Estimates, from a fitted model

For each compound: ML-estimated bandgap [electron volts]; ML-estimated elastic modulus [GPa]; ML-estimated static dielectric constant ε(0); ML-estimated thermal conductivity [W/(m K)]; ML-estimated formation enthalpy [eV/atom]
Ca3Ta2ZnO9: 4.54, 181, 29.4, 1.98, -3.1
CsInZnSe3: 2.53, 31.2, 9.0, 0.81, -1.0
O$_{9}$SmTa$_{3}$ (P2$_{1}$/m, No. 11): 4.05, 224, 36.4, 2.14, -3.3
KEuCl$_{3}$: 3.09, 28.9, 6.4, 1.15, -2.6
In0.4Bi0.6TeI: 0.98, 26.2, 25.7, 0.430, -0.35
GeB$_{4}$S$_{7}$: 2.98, 76, 10.6, 4.52, -0.50
Sn$_{0.75}$Ge$_{0.25}$Se: 0.91, 41.4, 31.2, 0.87, -0.42
Cu$_{1.95}$Co$_{0.01}$Zn$_{0.99}$Ge$_{0.37}$Si$_{0.64}$Se$_{4}$: 1.75, 75, 10.7, 1.85, -0.48